Surrogate-model predictions for materials that may not exist (not simulated directly)

crystal  symmetry  system  theory  isotopically pure lattice thermal conductivity [W m⁻¹ K⁻¹]
monoclinic Ba4GeCl4  C2/m  temp. 300 K  ML-r²SCAN+rVV10  1.40